Surrogate-model predictions

{"formula": "zinc-blende InP", "sg": "F-43m", "case": "Ca on In's site next to Zn on In's site", "xc": "ML-estimated DFT-HSE06", "binding energy of the complex (positive if bound) for Fermi energy at the valence band edge [eV]": 0.13}
{"formula": "GaInO4Zn", "sg": "No. 10", "case": "pair made of a Fe substitutional on In and an Y substitutional on Ga, an ordered alloy", "xc": "estimated DFT-HSE06", "binding energy of the complex (positive if bound) for Fe(In)⁺¹ + Y(Ga)⁺¹ → (Fe(In)–Y(Ga))⁺² [eV]": 0.18}
{"formula": "Al2O3", "sg": "C2/m", "case": "P migration by the vacancy mechanism, θ-phase, on Al's site, paired with a vacancy of Al, charge -1", "xc": "surrogate DFT-r2SCAN", "migration barrier [eV]": 3.59}
{"formula": "4H-CSi", "case": "pair made of a Bi substitutional on C and a vanadium substitutional on Si", "xc": "estimated DFT-HSE06", "binding energy of the complex (positive if bound) for Bi(C)⁺¹ + vanadium(Si)⁻¹ → (Bi(C)–vanadium(Si))⁰ [eV]": 1.46}
{"formula": "o-HfO2", "sg": "No. 29", "case": "pair made of a N substitutional on O and the N interstitial", "xc": "estimated DFT-HSE06", "binding energy of the complex (positive if bound) for Fermi level at the host's own trapped hole's level [eV]": -3.37}
{"formula": "O4SiZr", "sg": "No. 141", "case": "pair made of a Lu substitutional on Zr and the N interstitial", "xc": "ML-DFT-HSE06", "binding energy of the complex (positive if bound) for Lu(Zr)⁻¹ + N(i)⁺¹ → (Lu(Zr)–N(i))⁰ [eV]": 0.7}
{"formula": "HfZrO4", "sg": "Pc", "case": "Ba on Zr's site next to Sc on Zr's site, an ordered alloy", "xc": "ML-predicted DFT-HSE06", "binding energy of the complex (positive if bound) for Fermi level at the host's own trapped hole's level [eV]": 0.04}
{"formula": "tetragonal O2Zr", "case": "diffusion of O-site S via O vacancies, q = 0", "xc": "estimated DFT-HSE06", "migration barrier [eV]": 2.88}